Surrogate-model predictions

Calculations on a nearest-neighbor pair of a Mn_Al substitution and a C_Al substitution in θ-Al2O3 with ML-estimated HSE06 (remark: shallow levels aren't counted) yield a +1/0 thermodynamic level (from VBM) of 2.62 eV.

Calculations on the I_N-C_i complex in β-Si3N4 with ML-predicted HSE06 (remark: shallow levels aren't counted) yield a +3/+2 thermodynamic level (from VBM) of 0.36 eV.

Calculations on Pd on C's site next to Pd on Si's site in 3C-SiC in F-43m with ML-estimated HSE06 (remark: shallow levels aren't counted) yield a +1/0 level, VBM-referenced of 0.79 eV.

With ML-estimated HSE06, we obtain for Ca at an In site next to a H_i interstitial in crystalline InGaZnO4, with Ga and Zn ordered in rows (remark: shallow levels aren't counted) a ε(+1/0) referenced to the valence band edge of 0.12 eV.

With ML-estimated HSE06, we obtain for interstitial Co paired with interstitial F in wurtzite ZnO in P63mc (remark: shallow levels aren't counted) a transition level above valence band (+1/0) of 1.84 eV.

With surrogate HSE06, we obtain for the Zr_Sc-H_i pair in bixbyite Sc2O3 (remark: shallow levels aren't counted) a 0/-2 level, VBM-referenced of 5.5 eV.

With ML-HSE06, we obtain for one C atom in an interstitial position immediately neighbouring a single Fe interstitial in wurtzite GaN in P63mc (remark: shallow levels aren't counted) a thermodynamic +1/0 level above the valence band of 2.33 eV.

Calculations on a Zn_Al substitution beside I replacing a N atom in wurtzite AlN with ML-HSE06 (remark: shallow levels aren't counted) yield a location of ε(+2/+1) above the valence band edge of 0.08 eV.